These calculated values have been blurred a little, so none is exact.

We consider Cmcm LaRh(010) on I4/m Ti5Te4(110), for which the approximate r2SCAN+rVV10 ideal work of separation is 1.1 J/m2.
System: the aluminum-magnesium pair (Al_Zr–Mg_Hf) in ordered Hf0.5Zr0.5O2 (Pc, #7, ordered alloy structure) (remark: the host may rearrange around Al_Zr–Mg_Hf(-1); Al_Zr–Mg_Hf can rearrange into a lower defect); functional: approximate r2SCAN meta-GGA; metastable ε(-/2-) − Ev: about 0.41 eV.
Based on approximate r2SCAN (VASP, relaxed), the segregation energy relative to the bulk for substitutional As on Ge site 24 (7 Ti neighbors) in the amorphous Ti0.50(Si,Ge)0.50 contact layer on Si0.5Ge0.5 (wide sample 6) is estimated at -1.58 eV.
For the germanium-hydrogen pair (Ge_Al–H_i) in AlN, we find the approximate HSE06 hybrid DFT binding energy of the complex for neutral pair from neutral constituents (> 0 is attractive) to be 3.40 eV.
Method: approximate HSE06+SOC; property: segregation energy relative to the bulk; structure: sample 23 of silicon contacted by amorphous Ti0.50Si0.50 with the Si atom at site 4 of plane 2 (adjacent to 2 Ti and 3 Si) replaced by Se; value: -2.23 eV.
